Machine-learning estimates, not calculations

ZrAl<sub>3</sub>(001)/BaCu<sub>2</sub>Se<sub>2</sub>(001) interface
functional: ML-estimated r²SCAN+rVV10
remark: this method failed a lab check: work of separation
interface separation energy: 2.06 J m-2